Machine-learning estimates for known or invented materials (not first-principles results).

ML-r2SCAN+rVV10 gives the (0001) surface of K3Al16Se4 (P-3) an E_vac − E_F of 2.1 eV.